Estimates, from a fitted model

Columns: ML-estimated shear modulus [GPa]; ML-estimated atomic volume Ω [Å³]; ML-estimated enthalpy of formation ΔH_f [eV/at.]; ML-estimated coefficient of thermal conductivity [W/(m K)]
Re0.4W0.6O3: 92, 13.61, -1.91, 16
LiNiF3: 45.2, 10.00, -2.61, 4.3
Ta0.08Ti0.92Rh1.97: 90, 14.37, -0.65, 16
Nb2Zr: 24.1, 19.80, -0.05, 16
YMgNi2Sb2 (space group I-42d): 49.7, 19.58, -0.74, 3.3
GdAuO3: 55, 13.86, -2.05, 4.0
LaDy3Cd2Ge4: 50, 22.9, -0.78, 10
Dy2SrIn2O7: 69, 13.66, -2.96, 2.1
PdTeTa (space group Im-3m): 30.3, 19.72, -0.28, 6.3
GePd4: 46.6, 14.62, -0.38, 27
Sc1.92Ga0.08O3: 87, 11.87, -3.89, 11
Mn3Ga2Si3O12: 84, 10.16, -2.65, 3.6
Hf3SnC1.9Al0.1: 108, 15.73, -0.92, 27
MnGe2CoTi: 74, 14.05, -0.46, 6.0
FeZr: 65, 16.30, -0.19, 46
GaV4CsO12: 25.1, 15.65, -2.35, 1.9
SnTi3Si2: 82, 16.46, -0.67, 9
V0.0885Ti0.7965Cr0.112O0.0018: 36.2, 16.52, -0.01, 7.9
CoCuCl5: 10.8, 22.3, -0.81, 1.4
Cs4Zr2TcO3F13: 11.7, 18.60, -3.15, 0.8
ZnCa2Sb2: 24.6, 28.0, -0.86, 1.4
SrLiF3: 47.1, 11.68, -3.83, 3.5
V2Al20.19Be0.01: 45.5, 16.62, -0.13, 19
Al2CaSm2O7: 109, 11.19, -3.65, 3.3
Pt2GaCr2: 72, 14.57, -0.38, 9
BiZn2: 15.2, 24.1, 0.03, 12
CoI3: 8.1, 33.9, -0.26, 1.1
TeCl2: 8.3, 29.7, -0.51, 1.2
Tm4Ca3S9: 33.4, 23.8, -2.38, 2.6
Nb3ZrC4: 196, 11.45, -0.82, 39
PtCoZr: 83, 15.40, -0.75, 8
Nd4Sr3O9: 53, 16.36, -3.46, 1.6